{"compound": "BaPr2CdO5", "space_group": "I4/mcm", "method": "ML-HSE06", "index of refraction (n)": 2.06}
{"compound": "yttrium pyrogermanate", "space_group": "Fd3̄m, No. 227", "method": "ML-r²SCAN, of the electrons alone, at long wavelengths", "index of refraction (n)": 2.01}
{"compound": "Zn2SeS", "space_group": "R3m", "method": "ML-HSE06", "index of refraction (n)": 2.37}
{"compound": "Lu₂(CS₂)₃", "space_group": "Cm, No. 8", "method": "ML-r²SCAN, of the electrons alone, at long wavelengths", "index of refraction (n)": 2.27}
{"compound": "lutetium titanate", "space_group": "Fd3̄m, No. 227", "method": "ML-r²SCAN", "index of refraction (n)": 2.33}
{"compound": "PbGe(AsO₄)₂", "space_group": "I4/mcm, No. 140", "method": "ML-HSE06", "index of refraction (n)": 1.91}
{"compound": "Pd₉SnO₂₀", "space_group": "C2/m, No. 12", "method": "ML-r²SCAN", "index of refraction (n)": 2.92}
{"compound": "K2HfF6", "space_group": "P-3m1", "method": "ML-r²SCAN", "index of refraction (n)": 1.448}
{"compound": "GaCsCl6", "space_group": "P312", "method": "ML-HSE06", "index of refraction (n)": 1.654}
{"compound": "cubic Sr₂CaWO₆", "method": "ML-HSE06", "index of refraction (n)": 1.94}
{"compound": "Ca3PdAl10O20", "space_group": "C2/m", "method": "ML-HSE06", "index of refraction (n)": 1.78}
{"compound": "Cr₈Mo₇CO₄₀", "space_group": "I4̄, No. 82", "method": "ML-HSE06", "index of refraction (n)": 2.14}
{"compound": "SrCuSi4O10", "space_group": "P4/ncc", "method": "ML-HSE06", "index of refraction (n)": 1.596}
{"compound": "Sr4Ti3Co2O12", "space_group": "P3121", "method": "ML-HSE06", "index of refraction (n)": 2.12}
{"compound": "B₂SeS₂", "space_group": "Cc, No. 9", "method": "ML-r²SCAN and r²SCAN+rVV10", "index of refraction (n)": 2.54}
{"compound": "Cd₂NI", "space_group": "Pnma, No. 62", "method": "ML-HSE06", "index of refraction (n)": 2.46}